Estimates for ideal, clean interfaces

ML-r2SCAN+rVV10 gives P63/mcm Hf5Si3(10-10) on P63/mmc Ti2InN(0001) a work of separation W_sep of 4.45 J/m2.
ML-r2SCAN+rVV10 predicts that P63/mmc InGaO3(0001) on R3m BaTiO3(11-20) has a work of separation W_sep of 1.44 J/m2.
ML-r2SCAN+rVV10 gives a rhombohedral Bi₄Se₃(0001)/α-Pt₂Si(112) stack a work of separation W_sep of 1.08 J/m2.
ML-r2SCAN+rVV10 predicts that a cubic CoAl(111)/bcc W(110) stack has a work of separation W_sep of 5.13 J/m2.
ML-r2SCAN+rVV10 predicts that a tetragonal CuInSe₂(110)/cubic BeS(110) stack has a work of separation W_sep of 0.23 J/m2.
ML-r2SCAN+rVV10 predicts that a hexagonal Zr₅Al₃C(101̄1)/hexagonal CaIn₂P₂(101̄2) stack (remark: this method failed a lab check: work of separation) has a work of separation W_sep of 2.4 J/m2.
ML-r2SCAN+rVV10 gives a cubic HfO₂(111)/cubic GeTe(100) stack a work of separation W_sep of 0.45 J/m2.
ML-r2SCAN+rVV10 predicts that I4/mmm Ba2HfS4(001) on Pm-3m Na3OCl(100) has a work of separation W_sep of 0.67 J/m2.
ML-r2SCAN+rVV10 predicts that an orthorhombic K₂PtS₂(001)/cubic Li₂Se(110) stack has a work of separation W_sep of 0.46 J/m2.
ML-r2SCAN+rVV10 gives a bcc Mo(110)/orthorhombic HfSi₂(001) stack a work of separation W_sep of 4.07 J/m2.
ML-r2SCAN+rVV10 predicts that a rhombohedral RbNdSe₂(101̄4)/cubic BP(110) stack has a work of separation W_sep of 0.7 J/m2.
ML-r2SCAN+rVV10 gives a tetragonal MnF₂(110)/trigonal Li₂ZrF₆(101̄0) stack a work of separation W_sep of 0.49 J/m2.